ML estimates for real and hypothetical materials:

Formula	Symmetry	Case	Method	4ph percentage of the scattering rate of heat-carrying modes
iron diselenide	Pnnm	evaluated at temperature T = 300 K	ML-r²SCAN	4.14
RhNbGe	F4̄3m	evaluated at temperature T = 300 K	ML-r²SCAN	4.24
BiP7S8F8	R-3	at 300 K	ML-r2SCAN+rVV10	21.7
InAs₇O₁₉	P6̄c2	evaluated at temperature T = 300 K	ML-r²SCAN	15.3
Li₂TeF₆	P2₁/c	evaluated at temperature T = 300 K	ML-r2SCAN+U	13.9
Fe₄Te₃Rh₂O₁₅	Amm2	evaluated at temperature T = 300 K	ML-r²SCAN	5.53
Sr2CaTc3O9	Imma	at 300 K	ML-r²SCAN	15.0
Co₃O₂F₄	P2₁/c	evaluated at temperature T = 300 K	ML-r2SCAN+U	6.9
Mo₂TmCsO₈	P2/c	evaluated at temperature T = 300 K	ML-r²SCAN	15.1
RbNiH3	Pm-3m	at 300 K	ML-r²SCAN	6.8
AlIn₂LaS₆	C2/c	evaluated at temperature T = 300 K	ML-r2SCAN+rVV10	13.5
Sr2SiO4	Pnma	at 300 K	ML-r2SCAN+U	6.0